Estimates for ideal, clean interfaces

Q: What does surrogate r2SCAN+rVV10 give for YFeO3(110) covered by SrPd5(0001) (remark: this method failed a lab check: work of separation)?
A: The work of separation is 1.8 J/m².

Task: estimate the surrogate r2SCAN+rVV10 result for Au(100) covered by Ti2O3(01-12).
Answer: work of separation 1.7 J/m²

Q: What does surrogate r2SCAN+rVV10 give for Ba3SnO(110) covered by RuB2(110)?
A: The work of separation is 1.4 J/m².

Q: What does surrogate r2SCAN+rVV10 give for Na(110) covered by Nb2GaC(0001)?
A: The work of separation is 1.5 J/m².

Task: estimate the surrogate r2SCAN+rVV10 result for VNi3(112) covered by WP2(111).
Answer: work of separation 3.8 J/m²

Task: estimate the surrogate r2SCAN+rVV10 result for Sb(0001) on KCl(110) (rock salt structure) (remark: this method failed a lab check: a work of adhesion's change between two substrates).
Answer: work of separation 0.2 J/m²

Q: What does surrogate r2SCAN+rVV10 give for Pm-3m Cu3Au(100) on P-421m AgYTe2(001) (remark: this method failed a lab check: work of separation)?
A: The work of separation is 1.4 J/m².

Q: What does surrogate r2SCAN+rVV10 give for TmIn3(110) covered by RuO2(110)?
A: The work of separation is 3.2 J/m².

Q: What does surrogate r2SCAN+rVV10 give for Im-3m V(100) on P63/mmc YCuO2(11-20) (remark: this method failed a lab check: work of separation)?
A: The work of separation is 2.2 J/m².

Task: estimate the surrogate r2SCAN+rVV10 result for R32 Ni3S2(10-11) on I-42d MgGeP2(001) (remark: this method failed a lab check: work of separation).
Answer: work of separation 1.5 J/m²

Q: What does surrogate r2SCAN+rVV10 give for LiZnN(100) covered by Ta3Al2C(110) (remark: this method failed a lab check: work of separation)?
A: The work of separation is 2.8 J/m².

Task: estimate the surrogate r2SCAN+rVV10 result for FeCo(110) covered by Ti3Al(0001).
Answer: work of separation 4.9 J/m²

Task: estimate the surrogate r2SCAN+rVV10 result for K(110) deposited on MnP-structured PdSi(011) (remark: this method has passed no lab check, and failed one on pairs that react).
Answer: work of separation 1.4 J/m²

Q: What does surrogate r2SCAN+rVV10 give for Pbam Y4C5(100) on P63/mmc MoTe2(0001) (remark: this method failed a lab check: work of separation)?
A: The work of separation is 0.9 J/m².

Q: What does surrogate r2SCAN+rVV10 give for Co2Al9(101) covered by Ni(111)?
A: The work of separation is 3.8 J/m².

Task: estimate the surrogate r2SCAN+rVV10 result for La(001) on BaO-ended BaZrO3(001) (cubic perovskite structure) (remark: this method failed a lab check: a work of adhesion's change between two substrates).
Answer: work of separation 1.1 J/m²